Machine-learning estimates for real and hypothetical materials (not calculations):

With ML-r²SCAN, we obtain for barium lead zirconium oxide (BaPb4Zr5O15) [Cm] a shear modulus of 64 GPa.